# A fitted model's guesses for known or invented materials

When the point defect Sb_Ge in BaCu2GeSe4 (P3_121) is calculated with ML-r²SCAN+rVV10 with HSE06 band edges (remark: further charges may be stable), the (+1/0) CTL below the CBM is 0.74 eV.

When the point defect Dy_Cd in Cd2MgS3 (Imm2) is calculated with ML-HSE06 (remark: further charges may be stable; 4f levels left out), the (+1/0) CTL below the CBM is 0.04 eV.

When Al on Mg's site in RaMg2O3 (P-3m1) is calculated with ML-r²SCAN with HSE06 band edges (remark: further charges may be stable), the (+1/0) CTL below the CBM is 0.06 eV.

We ran ML-HSE06 on the point defect Si_Ga in Ga7InN8 (Cm) (remark: further charges may be stable) and found that its (+1/0) CTL below the CBM is 0.02 eV.

We ran ML-HSE06 on the point defect V_Sb in antimony(III) sulfide (Sb2S3) (P2_1/c) (remark: further charges may be stable) and found that its (+1/0) CTL below the CBM is 1.38 eV.

When the point defect Li_i in selenium(VI) oxide (SeO3) (R-3c) is calculated with ML-DD-RSH-CAM (remark: further charges may be stable), the (+1/0) CTL below the CBM is 0.28 eV.

When Ta on Ca's site in CaSc2TiO6 (R3) is calculated with ML-DD-RSH-CAM (remark: further charges may be stable), the (+1/0) CTL below the CBM is 1.25 eV.

We ran ML-DD-RSH-CAM on Se on As's site in ScAsO4 (I41/amd) (remark: further charges may be stable) and found that its (+1/0) CTL below the CBM is 2.55 eV.

We ran ML-r²SCAN+rVV10 with HSE06 band edges on the point defect La_Ba in barium monoselenide (BaSe) (Fm-3m) (remark: further charges may be stable) and found that its (+1/0) CTL below the CBM is 0.01 eV.

When the point defect V_O in Mn6Mo2Na2O16Sr3 (Pm) is calculated with ML-HSE06 (remark: further charges may be stable), the (+1/0) CTL below the CBM is 0.75 eV.

We ran ML-HSE06 on the point defect Se_Sb in RuSbTa (F-43m) (remark: further charges may be stable) and found that its (+1/0) CTL below the CBM is 0.00 eV.

We ran ML-r²SCAN+rVV10 with HSE06 band edges on the point defect Cl_Se in ε-gallium(II) selenide (remark: further charges may be stable) and found that its (+1/0) CTL below the CBM is 0.70 eV.